Au4Rh2Ag4Sc (space group #12) | ML-r2SCAN | unscreened plasma frequency: 4.0 eV
ZnAlMg3SbTe4 (space group #82) | ML-r2SCAN and r2SCAN+rVV10 | ion-clamped dielectric constant: 6.6
hafnium aluminum lanthanum titanium oxide glass (Al/(Hf+Al+La+Ti) = 0.18, La/(Hf+Al+La+Ti) = 0.17, Ti/(Hf+Al+La+Ti) = 0.16) | ML-r2SCAN+rVV10 (remark: a learned potential made the glass) | ρ: 7.1 g/cm^3
Pt4Ni3Tc7V7B14 (space group #38) | ML-PBEsol | predicted E_gap: 0.0 eV